Properties predicted by machine learning for possibly hypothetical materials

According to ML-r2SCAN meta-GGA, Zr2Pd3Al (space group P63/mmc) has an E_f of -0.73 eV per atom.

According to ML-HSE06 hybrid DFT, Ag₂Fe₃P₆S₂₄Ti (space group R3) has a predicted band-gap energy of 0.66 eV.

According to ML-r2SCAN+rVV10, the neutral Fr vacancy in FrKSe (space group P4/nmm) (Fr-rich conditions) has a ΔEf of 2.72 eV.

According to ML-r2SCAN meta-GGA, ordered Hf₀.₂Ti₀.₈C (space group I4̄2m) has an intrinsic resistivity at 300 K of 14.9 μΩ cm.

At the ML-r2SCAN+rVV10 with HSE06 band edges level, Pt(001) in contact with Al₂SiO₅(001) shows an n-type Schottky barrier height of 4.29 eV.

At the ML-r2SCAN meta-GGA level, the neutral Sr vacancy in GaLa₂NSr (space group P4/mmm) (Sr-rich conditions) shows a ΔEf of 1.74 eV.

According to ML-r2SCAN meta-GGA, Co₄Ge₂NiSi₃ (space group Pmm2) has a predicted band-gap energy of 0.00 eV.

At the ML model of the study of a defect (r2SCAN, against HSE06's band edges) level, C at the N position in Al₃N₄Y (space group Cm) (remark: further charges may be stable) shows a defect formation energy E_f (EF at midgap, most favorable chemical potentials) of 0.85 eV.

According to ML-r2SCAN meta-GGA, the (0 0 1) facet of ordered Zr₀.₅Hf₀.₅Si (space group Pmn2₁) has an E_surf of 1.95 J m-2.

According to ML-r2SCAN and r2SCAN+rVV10, As₂Na₂Sn (space group Ibam) has a static dielectric constant ε0 of 15.1.

According to an ML model of a dielectric-dependent hybrid+SOC, β-Al0.5In0.25Ga1.25O3/β-Al0.75In0.25GaO3 on β-Al0.25Ga1.75O3(−201) (remark: this method failed a lab check) has a valence band discontinuity ΔEv (positive if higher in β-Al₀.₅In₀.₂₅Ga₁.₂₅O₃) of 0.10 eV.

According to ML-r2SCAN with HSE06 band edges, the ZrVSi/β-Ga₂O₃(2̄01) interface (remark: this method failed a lab check) has an n-type Schottky barrier height of -0.25 eV.

At the ML-r2SCAN meta-GGA level, GaGdPd (space group F4̄3m) shows a B0 of 91 GPa.

According to ML-HSE06+SOC, In₀.₅Ga₀.₅As₀.₈₇₅P₀.₁₂₅/InAlAs (18.75% In) (substrate: InSb(001)) (remark: this method failed a lab check) has a valence band discontinuity ΔEv (positive if higher in In₀.₅Ga₀.₅As₀.₈₇₅P₀.₁₂₅) of 0.26 eV.

According to ML-HSE06 hybrid DFT, the (31-1) surface of CoCrO4F (space group C2/m) (from the bulk band edges) has an E_vac − E_VBM of 9.45 eV.

At the ML-r2SCAN meta-GGA level, Co₃Cs₂N₂₄ (space group P2₁/c) shows a shear elastic modulus of 7.3 GPa.

At the ML-HSE06 hybrid DFT level, O₈P₂Pb₂Sr (space group Pm) shows a predicted band-gap energy of 5.01 eV.

According to ML-HSE06 hybrid DFT, In₉O₅Sr₁₂ (space group P2₁) has a predicted band-gap energy of 0.00 eV.

At the ML-r2SCAN meta-GGA level, ClO₄ThV (space group R3̄c) shows a predicted band-gap energy of 3.15 eV.

According to ML-DFT (PBEsol), the (100) surface of Ti3N5 (space group I4/m) has an E_surf of 1.03 J m-2.

According to ML-r2SCAN with hybrid band edges, the single-layer WS₂/a-Ti₂Y₂O₇ interface (remark: a learned potential made the glass; this method failed a lab check) has a conduction band discontinuity ΔEc (positive if higher in Ti₂Y₂O₇) of 1.64 eV.

According to ML-r2SCAN+rVV10, Bi₂CuKS₄ (space group Cmc2₁) (remark: without LO-TO splitting) has a highest optical phonon frequency at Γ of 288 cm-1.

According to ML-r2SCAN+rVV10 with HSE06 band edges, tetragonal AlGaAs₂(112) [zincblende (110)] on a cubic ZnGa₂O₄(100) substrate has a valence band discontinuity ΔEv (positive if higher in AlGaAs₂) of 3.29 eV.

According to ML-r2SCAN meta-GGA, C₈K₅N₈Nb (space group I4̄) has a CBM effective mass of 3.4 m_0.